# Approximate values from a learned model for known or invented materials

ML-r2SCAN meta-GGA run on Y2Rh3Pd intermetallic (space group R-3m) finished: interband ε2 (1.5 eV) = 39